Machine-learning estimates, not calculations

## cubic indium(III) oxide, calcium dopant on an indium site neighboring the oxygen self-interstitial
ML-predicted HSE results
pair binding energy (isolated defects minus complex) for Ca_In× + Oᵢ•• ⇌ (Ca_In-Oᵢ)••: 1.25 eV

## zircon-type ZrSiO₄, iron dopant on a silicon site neighboring a magnesium dopant on a zirconium site
ML-predicted HSE results
remark: shallow levels aren't counted
(3-/4-) charge transition level above the VBM: 5.81 eV

## cubic Y2O3 (Ia-3), vacancy of O next to interstitial Na
estimated HSE results
pair binding energy (isolated defects minus complex) for n-type limit, EF = Ec: 0.7 eV

## monoclinic gallium(III) oxide, iron dopant on a gallium site neighboring an yttrium dopant on a gallium site
ML-estimated HSE results
remark: shallow levels aren't counted
(+/0) charge transition level above the VBM: 0.78 eV

## 4H-silicon carbide, aluminum dopant on a carbon site neighboring interstitial hydrogen
surrogate HSE results
remark: shallow levels aren't counted
(+/0) charge transition level above the VBM: 0.75 eV

## BeO (P63mc), Hf migration by the interstitial mechanism, wurtzite, charge +4
ML-predicted HSE results
migration barrier: 2.79 eV

## zinc-blende InP (F-43m), interstitial Cr next to interstitial Li
estimated HSE results
pair binding energy (isolated defects minus complex) for neutral pair from neutral constituents: 0.26 eV

## orthorhombic yttrium fluoride (Pnma), sulfur diffusing interstitially, -2 charge state
ML-r²SCAN results
migration barrier: 1.05 eV

## MoS2 (P63/mmc), O migration by the interstitial mechanism, bulk 2H, charge 0
estimated HSE results
migration barrier: 1.57 eV

## h-boron nitride (P6₃/mmc), fluorine dopant on a nitrogen site neighboring a silicon dopant on a nitrogen site
ML-estimated HSE results
pair binding energy (isolated defects minus complex) for neutral pair from neutral constituents: 2.56 eV

## zinc blende gallium arsenide (F4̄3m), sodium dopant on a gallium site neighboring an arsenic monovacancy
ML-predicted HSE results
pair binding energy (isolated defects minus complex) for neutral pair from neutral constituents: 2.45 eV

## alpha-aluminum oxide (R3̄c), interstitial copper neighboring interstitial manganese
ML-estimated HSE results
pair binding energy (isolated defects minus complex) for Cuᵢ′ + Mnᵢ′ ⇌ (Cuᵢ-Mnᵢ)′′: 0.78 eV

## baddeleyite-type hafnia, rhenium dopant on a hafnium site neighboring interstitial lithium
surrogate HSE results
remark: shallow levels aren't counted
(-/2-) charge transition level below the CBM: 0.34 eV

## β-Si3N4 (P63/m), B on Si's site next to Zr on Si's site
surrogate HSE results
remark: shallow levels aren't counted
(-/2-) charge transition level above the VBM: 4.94 eV

## zinc blende gallium phosphide (F4̄3m), hafnium dopant on a gallium site neighboring interstitial beryllium
ML-HSE results
remark: shallow levels aren't counted
(3+/+) charge transition level below the CBM: 1.54 eV

## cuprite copper(I) oxide (Pn3̄m), silicon diffusing interstitially, +4 charge state
ML-predicted r²SCAN results
migration barrier: 1.08 eV

## bulk 2H-tungsten diselenide (P6₃/mmc), platinum diffusing interstitially, neutral
ML-r²SCAN results
migration barrier: 1.24 eV

## monoclinic zirconium dioxide (P2₁/c), magnesium dopant on a zirconium site neighboring interstitial iron
ML-HSE results
remark: shallow levels aren't counted
(-/2-) charge transition level above the VBM: 4.29 eV

## zircon-type hafnium silicate (I4₁/amd), molybdenum diffusing interstitially, neutral
surrogate r²SCAN results
migration barrier: 1.01 eV

## rock salt magnesium oxide (Fm3̄m), chlorine diffusing interstitially, +3 charge state
ML-estimated r²SCAN results
migration barrier: 1.43 eV

## wurtzite GaN (P63mc), As on N's site next to interstitial Cr
ML-HSE results
pair binding energy (isolated defects minus complex) for EF = Ev + Eg/2: 0.43 eV

## rutile germania, carbon dopant on an oxygen site neighboring an antimony dopant on a germanium site
ML-estimated HSE results
remark: shallow levels aren't counted
(7+/5+) charge transition level above the VBM: 0.13 eV

## wurtzite aluminum nitride, titanium dopant on an aluminum site neighboring interstitial beryllium
ML-predicted HSE results
remark: shallow levels aren't counted
(3+/2+) charge transition level above the VBM: 2.03 eV

## zinc blende ZnSe (F4̄3m), phosphorus diffusing interstitially, -1 charge state
ML-predicted r²SCAN results
migration barrier: 0.81 eV

## zincite (zinc oxide), nitrogen dopant on an oxygen site neighboring a silicon dopant on an oxygen site
ML-HSE results
pair binding energy (isolated defects minus complex) for N_O′ + Si_O× ⇌ (N_O-Si_O)′: 0.38 eV

## SnO2 (P42/mnm), Ti migration by the interstitial mechanism, rutile, charge +2
surrogate r²SCAN results
migration barrier: 1.16 eV

## zinc blende cadmium telluride (F4̄3m), vacancy-mediated fluorine diffusion on the tellurium sublattice, +1 charge state
surrogate r²SCAN results
migration barrier: 1.6 eV

## diamond cubic silicon (Fd3̄m), substitutional palladium impurity neighboring a substitutional tin impurity
surrogate HSE results
pair binding energy (isolated defects minus complex) for Pd_Si• + Sn_Si× ⇌ (Pd_Si-Sn_Si)•: 0.24 eV

## monoclinic IGZO (P2/m), sodium dopant on an indium site neighboring interstitial vanadium, long-range-ordered alloy
ML-estimated HSE results
remark: shallow levels aren't counted
(2+/+) charge transition level above the VBM: 0.04 eV

## hexagonal lanthana (P3̄m1), beryllium dopant on a lanthanum site neighboring a carbon dopant on a lanthanum site
ML-predicted HSE results
pair binding energy (isolated defects minus complex) for Be_La′ + C_La′ ⇌ (Be_La-C_La)′′: 0.76 eV

## monoclinic HZO (Pc), fluorine dopant on an oxygen site neighboring interstitial nitrogen, long-range-ordered alloy
ML-HSE results
pair binding energy (isolated defects minus complex) for n-type limit, EF = Ec: 0.95 eV

## cubic scandia, magnesium dopant on a scandium site neighboring interstitial potassium
ML-HSE results
pair binding energy (isolated defects minus complex) for n-type limit, EF = Ec: 0.31 eV